Compound  Space group  Functional  Resistivity at 300 K [μΩ cm]
NdNiIn  Pnma  ML-r2SCAN meta-GGA  70
Sr3Cu4Ge4  Immm  ML-r2SCAN meta-GGA  30.0
ZnNi4RhAu8  P4/m  ML-r2SCAN meta-GGA  13.1
LuNiC2  Amm2  ML-r2SCAN meta-GGA  58
Ti2InC MAX phase  -  ML-DFT (PBEsol)  10.9
PtP  I4mm  ML-r2SCAN meta-GGA  27.1
Ca2Au2Ga  P4/mbm  ML-r2SCAN meta-GGA  30.9
ScOsGe  P-62m  ML-PBEsol + spin-orbit coupling  90